Machine-learning estimates, not calculations

cubic NbN (100)/cubic Co (111) interface
functional: surrogate r2SCAN+rVV10
work of separation: 2.79 J/m²

Pm-3m ThTe(110) on Fm-3m LaN(100)
functional: surrogate r2SCAN+rVV10
remark: this method failed a lab check: work of separation
work of separation: 1.68 J/m²